Estimated by a model fitted to DFT

When a Pd (110) [Fm-3m]/ScAlN2 (010) [Pmc2_1] [wurtzite (10-10)] junction is calculated with ML-r2SCAN+rVV10 (remark: this method failed a lab check: work of separation), the work of separation per unit area is 2.7 J m⁻². We ran ML-r2SCAN+rVV10 on a CoGe (001) [C2/m]/Er (10-10) [P6_3/mmc] junction and found that its work of separation per unit area is 4.06 J m⁻². We ran ML-r2SCAN+rVV10 on an Y5Si3 (10-10) [P6_3/mcm]/SrAgP (10-10) [P6_3/mmc] junction (remark: this method failed a lab check: work of separation) and found that its work of separation per unit area is 1.67 J m⁻². We ran ML-r2SCAN+rVV10 on a CaTiO3 (001) [Pnma]/Sr3V2O8 (01-12) [R-3m] junction and found that its work of separation per unit area is 1.35 J m⁻². We ran ML-r2SCAN+rVV10 on a BaSb2O6 (10-12) [P-31m]/Si3Ge (110) [P-4m2] [diamond structure (100)] junction and found that its work of separation per unit area is 2.81 J m⁻². When a Li3Sb (111) [Fm-3m]/MnTe (0001) [P6_3/mmc] junction is calculated with ML-r2SCAN+rVV10, the work of separation per unit area is 0.61 J m⁻². When Be(0001) on Nb2C(0001) (anti-CdI2 structure) is calculated with ML-r2SCAN+rVV10 (remark: this method has passed no lab check, and failed one on pairs that react), the interface separation energy is 4.5 J m⁻². When a HoHg (111) [Pm-3m]/Ag (100) [Fm-3m] junction is calculated with ML-r2SCAN+rVV10, the work of separation per unit area is 2.08 J m⁻². When a W (100) [Im-3m]/LaSn3 (100) [Pm-3m] junction is calculated with ML-r2SCAN+rVV10, the work of separation per unit area is 3.21 J m⁻². We ran ML-r2SCAN+rVV10 on a TaC (100) [Fm-3m]/Fe2B (001) [I4/mcm] junction and found that its work of separation per unit area is 3.72 J m⁻². We ran ML-r2SCAN+rVV10 on a ScAs (100) [Fm-3m]/BaSiO3 (001) [P2_12_12_1] junction (remark: this method failed a lab check: work of separation) and found that its work of separation per unit area is 0.78 J m⁻². We ran ML-r2SCAN+rVV10 on Fe (110)/antifluorite-structured Li2O (111) (remark: this method failed a lab check: a work of adhesion's change between two substrates) and found that its interface separation energy is 0.77 J m⁻². We ran ML-r2SCAN+rVV10 on V (110)/rutile-structured RuO2 (110) (remark: this method has passed no lab check, and failed one on pairs that react) and found that its interface separation energy is 5.86 J m⁻². When a Ba2PbO4 (110) [I4/mmm]/MgI2 (0001) [P-3m1] junction is calculated with ML-r2SCAN+rVV10, the work of separation per unit area is 0.26 J m⁻². When a CeO2 (110) [Fm-3m]/PbTiO3 (100) [P4mm] junction is calculated with ML-r2SCAN+rVV10, the work of separation per unit area is 1.88 J m⁻². We ran ML-r2SCAN+rVV10 on a PdCu3 (100) [Pm-3m]/BaTiF6 (10-10) [R-3m] junction (remark: this method failed a lab check: work of separation) and found that its work of separation per unit area is 0.36 J m⁻². We ran ML-r2SCAN+rVV10 on an Y2C3 (100) [I-43d]/YPd3 (100) [Pm-3m] junction and found that its work of separation per unit area is 2.79 J m⁻². We ran ML-r2SCAN+rVV10 on a Sb2Te (0001) [P-3m1]/PbTi3O7 (101) [P2_1/m] junction (remark: this method failed a lab check: work of separation) and found that its work of separation per unit area is 0.33 J m⁻². When a NiSi2 (110) [Fm-3m]/VNi3 (101) [I4/mmm] junction is calculated with ML-r2SCAN+rVV10, the work of separation per unit area is 4.24 J m⁻². When a PbTiO3 (100) [Pm-3m]/PbSe (100) [Fm-3m] junction is calculated with ML-r2SCAN+rVV10, the work of separation per unit area is 0.61 J m⁻². We ran ML-r2SCAN+rVV10 on Pnnm CuSe2(010) on P-6m2 ZrTe(11-20) and found that its work of separation per unit area is 1.7 J m⁻². We ran ML-r2SCAN+rVV10 on I41/amd MoB(001) on Im-3m Cs(110) and found that its work of separation per unit area is 1.05 J m⁻². When RuAl (110)/MgB-terminated aluminium diboride-structured MgB2 (10−14) is calculated with ML-r2SCAN+rVV10 (remark: this method has passed no lab check, and failed one on pairs that react), the interface separation energy is 3.13 J m⁻². We ran ML-r2SCAN+rVV10 on Pm-3m YMg(110) on Cmcm ZrGe2(010) and found that its work of separation per unit area is 2.92 J m⁻². When a Ni2In3 (10-10) [P-3m1]/Rh (110) [Fm-3m] junction is calculated with ML-r2SCAN+rVV10, the work of separation per unit area is 3.48 J m⁻². When a Pt (111) [Fm-3m]/RbNdSe2 (10-14) [R-3m] junction is calculated with ML-r2SCAN+rVV10 (remark: this method failed a lab check: work of separation), the work of separation per unit area is 1.43 J m⁻². We ran ML-r2SCAN+rVV10 on a CrSb (10-10) [P6_3/mmc]/SrZn2As2 (10-11) [P-3m1] junction (remark: this method failed a lab check: work of separation) and found that its work of separation per unit area is 0.45 J m⁻². When Pm-3m MgAg(111) on Pm-3m BaSnO3(110) is calculated with ML-r2SCAN+rVV10 (remark: this method failed a lab check: work of separation), the work of separation per unit area is 1.96 J m⁻². We ran ML-r2SCAN+rVV10 on Fm-3m Co2MnGa(110) on R-3m Ba3As2O8(0001) (remark: this method failed a lab check: work of separation) and found that its work of separation per unit area is 0.43 J m⁻². When an Au (100) [Fm-3m]/NbN (10-11) [P-6m2] junction is calculated with ML-r2SCAN+rVV10, the work of separation per unit area is 3.32 J m⁻². We ran ML-r2SCAN+rVV10 on an Yb (111) [Fm-3m]/Ta2Si (112) [I4/mcm] junction and found that its work of separation per unit area is 2.48 J m⁻². When I4/mmm WSi2(001) on Im-3m Cr(110) is calculated with ML-r2SCAN+rVV10, the work of separation per unit area is 3.82 J m⁻².